Surrogate-model predictions for possibly hypothetical materials (not simulated directly).

With ML-HSE06, we obtain for an interstitial H atom (H_i) in RbGaCr2O8 in C2/m (remark: further charges may be stable) a transition level above valence band (0/-1) of 3.62 eV. Calculations on an O dopant on a Sb site (O_Sb) in ZnSb in Pbca with ML-r2SCAN with HSE06 band edges (remark: further charges may be stable) yield a transition level above valence band (0/-1) of 0.03 eV.